Surrogate-model predictions

compound	symmetry	case	method	remark	result
4H-SiC	P63mc	nearest-neighbor pair of Cl on the C site and a Cd_C substitution	ML-predicted HSE06	shallow levels aren't counted	transition level above valence band (0/-1) 2.72 eV
β-Ga2O3	-	Zr_Ga-Li_i pair	ML-estimated HSE06	-	binding energy (attraction positive) for Zr_Ga(+1) + Li_i(+1) → Zr_Ga–Li_i(+2) -0.39 eV
fluorite CaF2	-	Si_F-Be_i complex	ML-predicted HSE06	-	reaction energy gain for Si_F(-1) + Be_i(+2) → Si_F–Be_i(+1) 2.99 eV
anatase (TiO2)	-	C_Ti-N_O pair	ML-estimated HSE06	shallow levels aren't counted	+2/-1 level relative to the VBM 2.48 eV
zinc-blende GaAs	F-43m	substitutional Ga on the As site paired with an extra C atom between lattice sites at nearest-neighbour distance	estimated HSE06	shallow levels aren't counted	(-1/-2) level measured from the valence band maximum 1.14 eV
diamond cubic Si	Fd-3m	Ag at a Si site beside Ag replacing a Si atom	ML-predicted HSE06	shallow levels aren't counted	ε(0/-1) above the valence band maximum 0.68 eV
rhombohedral LaAlO3	R-3c	As substituting for O and W substituting for La side by side	ML-HSE06	-	binding energy (positive if they attract) (As_O(+1) + W_La(+3) → As_O–W_La(+4)) 0.82 eV
monoclinic HfO2	-	interstitial Li beside a Cu_i interstitial	estimated HSE06	shallow levels aren't counted	+3/+2 thermodynamic level (from VBM) 2.11 eV
hexagonal La2O3	P-3m1	La on O's site next to Sn on La's site	ML-predicted HSE06	-	binding energy of the complex formed via La_O(-1) + Sn_La(-3) → La_O–Sn_La(-4) 1.79 eV
wurtzite GaN	P63mc	one As atom in place of a host N atom as a nearest neighbour of the Co_i defect	ML-HSE06	-	association energy for As_N(0) + Co_i(+1) → As_N–Co_i(+1) 0.22 eV
rock-salt MgO	-	C_O-Y_Mg pair	estimated HSE06	-	association energy for C_O(+4) + Y_Mg(+1) → C_O–Y_Mg(+5) -1.61 eV
cubic In2O3	-	first-neighbour pair formed by substitutional Be on the In site and Ni at an interstitial site	surrogate HSE06	-	binding energy for Be_In(0) + Ni_i(+2) → Be_In–Ni_i(+2) 1.04 eV